Compound; Symmetry; Case; Functional; Remark; Result
KBaPUO7; P21/m; -; ML-DFT (r2SCAN); -; average lattice thermal conductivity κL at room temperature without isotope scattering (Boltzmann transport equation, r2SCAN) 0.95 W/m·K
thallium calcium fluoride Tl2CaF8; C2/m; (131) surface plane; ML-DFT (r2SCAN); -; E_vac − E_VBM 9.17 eV
amorphous Hf0.57Zr0.25Ti0.18O2; -; -; ML-r2SCAN with HSE06's shift; "a learned potential made the glass; this method failed a lab check"; estimated band gap energy by the Tauc method 4.38 eV
Ni2Cu13; P-1; -; ML-DFT (r2SCAN); -; Drude plasma energy ħΩ_p 6.27 eV
lanthanum molybdenum oxide La2MoO6; C2/m; -; ML-hybrid DFT (HSE06); -; high-frequency dielectric constant 4.21
Rb3Al4CuO8; R-3m; temperature: 300; ML-DFT (r2SCAN); -; average lattice thermal conductivity κL at room temperature without isotope scattering (Boltzmann transport equation, r2SCAN) 7.8 W/m·K
B14Ge16N4O3S; Ccc2; -; ML-r2SCAN+rVV10; -; effective hole mass 0.49 m_e
monolayer PdSe2 on Cu(100); -; -; ML-r2SCAN+rVV10; -; Wad (unrelaxed) 2.01 J m⁻²
amorphous Ge0.14P0.2Se0.66; -; -; ML-r2SCAN+rVV10; a learned potential made the glass; energy of formation from the elements -0.08 eV per atom
PrPt2(100)/LiI(100) interface; -; -; ML-r2SCAN+rVV10; this method failed a lab check; ideal work of separation 0.82 J m⁻²
BaKPS4; Pnma; -; ML-r2SCAN+rVV10; -; compression modulus 24.9 GPa
amorphous Ta83Hf14Sc3 oxide; -; -; ML-r2SCAN with HSE06's shift; "a learned potential made the glass; this method failed a lab check"; estimated band gap energy by the Tauc method 4.71 eV
ordered Sn0.875Si0.125O2; Immm; -; ML-GW (G₀W₀@r2SCAN); -; estimated band gap 3.57 eV
Fm-3m SrF2(110) on I41/a CaMoO4(001); -; -; ML-r2SCAN+rVV10 with HSE06 band edges; -; VBM of SrF2 relative to CaMoO4 -1.57 eV
cesium lanthanum silver sulfide CsLa2AgS4; Cmcm; -; ML-r2SCAN+rVV10; -; electron effective mass m* 0.87 m_e
VSr electrode on a-Al2O3; -; -; ML-DFT (r2SCAN); a learned potential made the glass; W_sep (unrelaxed) 2.40 J m⁻²